Within ML-r²SCAN+rVV10, cubic YP(100) with a tetragonal InGaP2(001) [zincblende (100)] overlayer (remark: this method failed a lab check) is found to have a separation work of 1.16 J m⁻².

orthorhombic Sr3P4(010) with a trigonal Ti6O(10-10) overlayer was studied in ML-r²SCAN+rVV10 (remark: this method failed a lab check), where its separation work equals 2.59 J m⁻².

Within ML-r²SCAN+rVV10, anti-ThCr2Si2-type Gd2BiO2(101) with a monoclinic Ta2Se3(10-1) overlayer (remark: this method failed a lab check) is found to have a separation work of 0.77 J m⁻².

Within ML-r²SCAN+rVV10, Pbcn W2C(101) on Pnma TiSi(001) (remark: this method failed a lab check) is found to have a separation work of 4.05 J m⁻².

Within ML-r²SCAN+rVV10, tetragonal BaTiO3(100) with an orthorhombic CaCl2(010) overlayer (remark: this method failed a lab check) is found to have a separation work of 0.74 J m⁻².

trirutile-type Bi2MgO6(110) with a cubic CaO(100) overlayer was studied in ML-r²SCAN+rVV10 (remark: this method failed a lab check), where its separation work equals 1.03 J m⁻².

P63/mmc TiSe(10-10) on Im-3m Nb(100) was studied in ML-r²SCAN+rVV10 (remark: this method failed a lab check), where its separation work equals 2.46 J m⁻².

Within ML-r²SCAN+rVV10, Pm-3n Mo3Ga(100) on I4/mmm Tb2O2Te(102) (remark: this method failed a lab check) is found to have a separation work of 1.69 J m⁻².

Within ML-r²SCAN+rVV10, cubic InAs(110) with a cubic VN(100) overlayer (remark: this method failed a lab check) is found to have a separation work of 0.69 J m⁻².

cubic BaSnO3(110) with a cubic CaSe(100) overlayer was studied in ML-r²SCAN+rVV10 (remark: this method failed a lab check), where its separation work equals 0.80 J m⁻².

Within ML-r²SCAN+rVV10, polar orthorhombic ZrO2(110) with a cubic SiGe(110) overlayer (remark: this method failed a lab check) is found to have a separation work of 1.65 J m⁻².

rhombohedral RbTmS2(0001) with a pyrochlore-type La2Zr2O7(110) overlayer was studied in ML-r²SCAN+rVV10 (remark: this method failed a lab check), where its separation work equals 0.57 J m⁻².

rhombohedral RbLaS2(10-14) with an orthorhombic Cu2SnTe3(101) overlayer was studied in ML-r²SCAN+rVV10 (remark: this method failed a lab check), where its separation work equals 0.51 J m⁻².

monoclinic La2SiO5(100) with a tetragonal Ta2B(101) overlayer was studied in ML-r²SCAN+rVV10 (remark: this method failed a lab check), where its separation work equals 1.80 J m⁻².

Within ML-r²SCAN+rVV10, tetragonal Zr3Si(100) with a hexagonal MgB2(10-10) overlayer (remark: this method failed a lab check) is found to have a separation work of 4.95 J m⁻².

B3 AlSb(110) with a tetragonal NbAs(101) overlayer, lattice match 2 was studied in ML-r²SCAN+rVV10 (remark: this method failed a lab check), where its separation work equals 1.71 J m⁻².

tetragonal SnO2(100) with a tetragonal CuGaSe2(110) overlayer, lattice match 2 was studied in ML-r²SCAN+rVV10 (remark: this method failed a lab check), where its separation work equals 0.64 J m⁻².

rhombohedral LaAlO3(10-14) with a B1 KF(100) overlayer was studied in ML-r²SCAN+rVV10 (remark: this method failed a lab check), where its separation work equals 0.56 J m⁻².

cubic PbF2(110) with a B3 AlSb(110) overlayer was studied in ML-r²SCAN+rVV10 (remark: this method failed a lab check), where its separation work equals 1.12 J m⁻².

monoclinic Pt6Si5(001) with an orthorhombic ZrPtGe(101) overlayer was studied in ML-r²SCAN+rVV10 (remark: this method failed a lab check), where its separation work equals 3.56 J m⁻².

cubic ScPt3(110) with an orthorhombic CaAg(010) overlayer was studied in ML-r²SCAN+rVV10 (remark: this method failed a lab check), where its separation work equals 3.13 J m⁻².

cubic Si(100) with a cubic K2PdCl6(111) overlayer, lattice match 4 was studied in ML-r²SCAN+rVV10 (remark: this method failed a lab check), where its separation work equals 1.51 J m⁻².

high-temperature hexagonal BaAl2O4(10-10) with a cubic YMg(110) overlayer was studied in ML-r²SCAN+rVV10 (remark: this method failed a lab check), where its separation work equals 2.03 J m⁻².

Within ML-r²SCAN+rVV10, α-Bi2Ti4O11(100) with a trigonal SrMg2As2(0001) overlayer (remark: this method failed a lab check) is found to have a separation work of 0.85 J m⁻².